Estimates, from a fitted model

ML-estimated enthalpy of formation [eV atom⁻¹]
tetragonal ZnGa2H8 (P42nm, #102) is 0.04
Yb0.04Tm0.96H2 is -0.75
DySc0.4Lu0.6O3 is -3.9
RbAu4Cl13 is -0.56
TmP (Fm-3m) is -1.7
PdIn2 is -0.48
Si2Pd is -0.33
K1.94Tl0.06PtF6 is -2.3
TbLu3O6 is -3.9
LuBr3 is -2.1
Sm3O10 is -2.3
Sc6As5 is -1.4
Pr3Zr5 is -0.08
NH4Al(CrO4)2 is -1.7
Cs2Se2O5 is -1.5
Ag0.84Ge0.16 is 0.03